Rough figures, taken from calculations and perturbed at random

approximate HSE06 gives a pair made of a zinc dopant on a tin site and a niobium dopant on a tin site (ZnSn–NbSn) in rutile tin(IV) oxide a charge-state transition level (1+/0) under the CBM of 2.1 eV.
approximate HSE06 predicts that a pair made of a scandium dopant on a magnesium site and a boron dopant on a magnesium site (ScMg–BMg) in MgO (magnesium monoxide) (Fm3̄m, No. 225) has a charge-state transition level (1+/0) referenced to the VBM of 5.97 eV.
approximate HSE06 gives B on Si's site next to B on Si's site in 4H-SiC (P63mc) a charge-state transition level (1-/2-) referenced to the VBM of 0.86 eV.
approximate r2SCAN gives Zrᵢ diffusion in diamond-cubic elemental silicon (q=0, unpaired electrons: 2) (remark: At the lowest form or the saddle a carrier is only weakly bound, and spreads over much of the supercell) a migration barrier in all three dimensions of 2.11 eV.
approximate HSE06 gives a pair made of the hydrogen interstitial and a magnesium dopant on a scandium site (Hᵢ–Mg_Sc) in cubic scandium(III) oxide (Ia3̄, No. 206) a charge-state transition level (0/2-) referenced to the VBM of 4.15 eV.
approximate HSE06 predicts that a pair made of a titanium dopant on a silicon site and a boron dopant on a silicon site (TiSi–BSi) in β-trisilicon tetranitride has a binding energy for neutral defects (isolated defects minus complex) of -0.18 eV.
approximate HSE06 gives a pair made of an yttrium dopant on a hafnium site and a titanium dopant on a hafnium site (YHf–TiHf) in monoclinic hafnium dioxide (P2₁/c, No. 14) (remark: the host may rearrange around Ti_Hf–Y_Hf(+1)) a charge-state transition level (1+/0) referenced to the VBM of 0.8 eV.
approximate HSE06 gives Si vacancy in Si2N2O (Cmc21) (remark: the host may rearrange around v_Si(-2); v_Si(-3) may not be converged; v_Si can rearrange into a lower defect) a charge-state transition level (2-/3-) referenced to the VBM of 4.34 eV.
approximate HSE06 predicts that a pair made of a germanium dopant on a gallium site and a carbon dopant on a gallium site (GeGa–CGa) in alpha-gallium mononitride has a binding energy for (C_Ga-Ge_Ga) (q = +1) formed from C_Ga (q = +1) + Ge_Ga (q = +1) + e⁻ (isolated defects minus complex) of 0.41 eV.
approximate HSE06 predicts that a pair made of the hydrogen interstitial and a titanium dopant on a hafnium site (Hᵢ–Ti_Hf) in HfSiO₄ (hafnium(IV) silicate) (I4₁/amd, No. 141) has a binding energy for (Ti_Hf-Hᵢ) (q = -3) formed from Ti_Hf (q = -2) + Hᵢ (q = -1) (isolated defects minus complex) of -0.37 eV.
approximate r2SCAN gives Hf migration by the interstitial mechanism in Y3Al5O12 (Ia-3d) (garnet, charge +2) a migration barrier in all three dimensions of 2.47 eV.
approximate HSE06 predicts that Ga on Al's site next to Mg on Al's site in α-Al2O3 (R-3c) has a binding energy for (Ga_Al-Mg_Al) (q = 0) formed from Ga_Al (q = 0) + Mg_Al (q = 0) (isolated defects minus complex) of 0.01 eV.
approximate HSE06 gives a pair made of a calcium dopant on a zirconium site and a carbon dopant on an oxygen site (CaZr–CO) in monoclinic zirconium oxide (P2₁/c, No. 14) a binding energy for EF at midgap (isolated defects minus complex) of 2.99 eV.
approximate HSE06 predicts that a pair made of the lithium interstitial and substitutional gallium (Liᵢ–Ga_Ge) in diamond-cubic germanium has a binding energy for (Ga_Ge-Liᵢ) (q = 0) formed from Ga_Ge (q = -1) + Liᵢ (q = +1) (isolated defects minus complex) of 0.55 eV.
approximate r2SCAN predicts that diffusion of titanium-site nickel via titanium vacancies in C54 titanium disilicide has an energy barrier for migration along [1 1 0] of 3.75 eV.
approximate HSE06 predicts that a zinc–tellurium divacancy (VZn–VTe) in ZnTe (zinc telluride) (F4̄3m, No. 216) (remark: v_Te can rearrange into a lower defect) has a binding energy for (V_Te-V_Zn) (q = -2) formed from V_Te (q = 0) + V_Zn (q = -2) (isolated defects minus complex) of 1.22 eV.